Surrogate-model predictions for known or invented materials

## Ge1 Pd1 in No. 129
ML-r2SCAN results
shear modulus: 41.4 GPa

## C6H22N4OS3Sn in P-1
ML-r2SCAN+rVV10 results
remark: without LO-TO splitting
highest zone-center phonon: 3567 cm⁻¹